Estimates from a network trained on simulations for possibly hypothetical materials.

ML-DFT-HSE06 run on monoclinic cesium copper titanium telluride (CsCuTiTe3) [C2/m], (40-1) surface plane, from the bulk band edges finished: ionization potential = 4.2 eV
ML-DFT-HSE06 run on orthorhombic strontium gallium tantalum oxide (Sr4GaTaO8) [Cmmm], (010) surface plane, from the bulk band edges finished: ionization potential = 4.7 eV